Estimates, from a fitted model

Columns: ML-estimated band gap [eV]; ML-estimated mean atomic volume [Å³/atom]; ML-estimated static dielectric constant
CdCu2.4Ni0.6O4 (Pm-3n) = 1.20 11.0 12.7
RbHf2AgSe8 = 1.38 27 14.8
Li3Te2Au0.38Ag0.62 = 1.76 22 12.1
CaY2S4 = 2.97 23 14.3
HInTe2O6 = 3.97 13.8 13.7
In2Te1.5785Se0.2785S1.142 = 1.35 31 12.4
CsCdI3 = 3.25 42 8.6
TlKS2 (I-42d) = 2.25 27 10.7
BaNdCuS3 = 2.23 24 13.9
Zn2PdO4 = 1.86 11.0 11.7
CeHg3N3 = 1.09 17.1 23.3
SrAlGaS4 = 4.22 24 8.7
Gd4MnC2Cl3 = 0.18 21 15.1
BaCaGeS4 = 3.40 26 11.6
Cu0.881Ga5.444In0.1Se7.575 = 1.90 24 10.6
La5Se9As2Br3 = 1.90 28 16.3